Surrogate-model predictions

We ran estimated HSE06 hybrid DFT on a Ta–Sn defect pair (TaAl–SnAl) in wurtzite aluminium nitride (remark: shallow levels aren't counted) and found that its double acceptor level (-1/-2) above E$_v$ is 5.58 eV.

When a Sn–La defect pair (SnAl–LaAl) in sapphire (aluminium oxide) is calculated with estimated HSE06 hybrid DFT (remark: shallow levels aren't counted), the triple donor level (+3/+2) above E$_v$ is 0.03 eV.

When As on Mg's site next to N on O's site in MgO in Fm-3m is calculated with ML-predicted HSE06 hybrid DFT (remark: shallow levels aren't counted), the triple donor level (+3/+2) above E$_v$ is 0.31 eV.

When P on Si's site next to interstitial Na in diamond cubic Si in Fd-3m is calculated with ML-HSE06 hybrid DFT (remark: shallow levels aren't counted), the transition level (+2/0) above E$_v$ is 0.84 eV.

When a Ni–vacancy defect pair ($\mathrm{Ni_{i}}$–$\mathrm{V_{O}}$) in ceria (cerium(IV) oxide) in Fm$\bar{3}$m, No. 225 is calculated with ML-HSE06 hybrid DFT (remark: shallow levels aren't counted), the donor level (+1/0) above E$_v$ is 2.83 eV.

We ran surrogate HSE06 hybrid DFT on Al on La's site next to Fe on La's site in hexagonal La2O3 in P-3m1 (remark: shallow levels aren't counted) and found that its acceptor level (0/-1) above E$_v$ is 2.76 eV.

We ran ML-HSE06 hybrid DFT on a Ca–C defect pair (CaSi–CSi) in α-quartz silicon(IV) oxide (remark: shallow levels aren't counted) and found that its double donor level (+2/+1) above E$_v$ is 0.44 eV.

When a Si–F defect pair (SiW–FSe) in 2H-tungsten(IV) selenide is calculated with ML-HSE06 hybrid DFT (remark: shallow levels aren't counted), the acceptor level (0/-1) above E$_v$ is 0.23 eV.

When a Hf–Cl defect pair (HfAl–ClAs) in zincblende aluminium arsenide in F$\bar{4}$3m, No. 216 is calculated with estimated HSE06 hybrid DFT (remark: shallow levels aren't counted), the triple donor level (+3/+2) above E$_v$ is 0.72 eV.

When Ca on Hf's site next to Zr on Hf's site in HfO2 in Pca21 is calculated with ML-predicted HSE06 hybrid DFT (remark: shallow levels aren't counted), the donor level (+1/0) above E$_v$ is 0.49 eV.

When a Ni–P defect pair ($\mathrm{Ni_{i}}$–$\mathrm{P_{C}}$) in 4H-carborundum in P6$_3$mc, No. 186 is calculated with ML-predicted HSE06 hybrid DFT (remark: shallow levels aren't counted), the donor level (+1/0) above E$_v$ is 2.46 eV.

We ran ML-estimated HSE06 hybrid DFT on a Sr–Mn defect pair (SrZr–MnZr) in monoclinic zirconium oxide in P2$_1$/c, No. 14 (remark: shallow levels aren't counted) and found that its triple acceptor level (-2/-3) above E$_v$ is 2.39 eV.

We ran surrogate HSE06 hybrid DFT on a P–La defect pair (PO–LaZr) in hafnium zirconate (HfZrO$_4$) in Pc, No. 7 (alloy with ordered site occupancy) (remark: shallow levels aren't counted) and found that its transition level (0/-2) above E$_v$ is 2.97 eV.

When a Mg–Fe defect pair (MgSi–FeSi) in beta-trisilicon tetranitride in P6$_3$/m, No. 176 is calculated with estimated HSE06 hybrid DFT (remark: shallow levels aren't counted), the triple acceptor level (-2/-3) above E$_v$ is 2.76 eV.

We ran ML-estimated HSE06 hybrid DFT on a Si–C defect pair (SiGa–CIn) in CuAu-I ordered InGaAs$_2$ in P$\bar{4}$m2, No. 115 (alloy with ordered site occupancy) (remark: shallow levels aren't counted) and found that its double donor level (+2/+1) above E$_v$ is 0.61 eV.

When a Cl–Si defect pair ($\mathrm{Cl_{i}}$–$\mathrm{Si_{As}}$) in zincblende gallium monoarsenide is calculated with ML-HSE06 hybrid DFT (remark: shallow levels aren't counted), the transition level (0/-2) above E$_v$ is 1.17 eV.